Surrogate-model predictions

monoclinic HfO2 (P21/c), interstitial Co next to interstitial O
functional: surrogate HSE06
remark: shallow levels aren't counted
trap depth E_c − E_t (2+/+): 3.98 eV

3C-silicon carbide (#216), B-for-C substitution adjacent to a Li interstitial defect
functional: estimated HSE06
remark: shallow levels aren't counted
trap depth E_c − E_t (+/0): 2.02 eV